Machine-learning estimates, not calculations

estimated HSE gives a Ba dopant on a B site paired with a C dopant on a N site in h-BN (remark: shallow levels aren't counted) a trap level E_t − E_v (3+/2+) of 0.27 eV.